Crystal	Space group	System	Functional	Remark	Result
Ir/ZnO (0001) contact	-	-	ML-r2SCAN with HSE06 band edges	this method failed a lab check	n-type Schottky barrier height 1.10 eV
tetragonal Ba3SiSe5	I4/mcm, #140	neutral vacancy on the silicon sublattice (V_Si), Si-rich chemical potentials	ML-r2SCAN+rVV10	-	energy of formation 4.30 eV
(ZrO2)0.639(Bi2O3)0.183(HfO2)0.178 glass	-	-	ML-r2SCAN+rVV10	a learned potential made the glass	density 7.13 g/cm3
cubic CuCo3Si8	Pm-3m, #221	Co/Cu site exchange, charge: 0	ML-DFT-r2SCAN	-	close anti-site pair energy 0.26 eV
monoclinic CuLa2LiBr8	P2/c, #13	(110)-oriented surface	ML-DFT-r2SCAN	-	surface energy σ 0.14 J m⁻²
amorphous Y44Si42Ti14	-	-	ML-DFT-r2SCAN	a learned potential made the glass	formation energy -0.57 eV per atom
triclinic Nd2GeO4CN2	P-1, #2	-	ML-DFT-r2SCAN	-	low-frequency dielectric constant 12.1
rhombohedral Hg3Ga2O6	R-3c, #167	-	ML-r2SCAN+rVV10	without LO-TO splitting	maximum zone-center phonon frequency (no LO-TO splitting) 720 cm⁻¹
tetragonal Sn2PdLa2	P4/mbm, #127	-	ML-DFT-r2SCAN	-	plasma frequency ωp 2.29 eV
NaMg5V4Si5O20(AsO4)	P-1	-	ML-r2SCAN+U	-	estimated band gap 1.56 eV
rhombohedral InMnSbSe	R3m, #160	holmium-on-selenium substitution (Ho_Se), in the growth regime where the defect forms most readily	ML-r2SCAN+rVV10 with HSE06 band edges	further charges may be stable	defect formation energy with EF halfway between the VBM and CBM 2.79 eV
gold containing dissolved beryllium at 650 kelvin	-	-	ML-DFT-r2SCAN	-	GB segregation free energy -0.52 eV
P63/mmc WSe2(0001) on P2/c Lu2WO6(100), fit 2	-	-	ML-r2SCAN+rVV10	this method failed a lab check	W_sep 0.41 J m⁻²
Ag2(NO3)Br	Pnma	-	ML-DFT-r2SCAN	-	directionally averaged lattice thermal conductivity κl at 300 K for a monoisotopic composition (Peierls–Boltzmann equation, r2SCAN) 0.54 W/(m K)
amorphous Ta50Si43La7 oxynitride with 33% N	-	-	ML-DFT-r2SCAN	a learned potential made the glass	formation energy -2.28 eV per atom
amorphous Dy0.6Y0.4O1.5 on GaN	-	-	ML-r2SCAN with hybrid band edges	a learned potential made the glass; this method failed a lab check; 4f levels left out	conduction band offset ΔEc (positive if lower in the semiconductor) 1.28 eV